Q: What does ML-r²SCAN+rVV10 give for Rb2Sn2BiP in P3m1?
A: The estimated band-gap energy is 0.34 eV.

Task: estimate the ML-DFT (r2SCAN) result for La2Hf2Sn2C in I4/mmm.
Answer: estimated band-gap energy 0.00 eV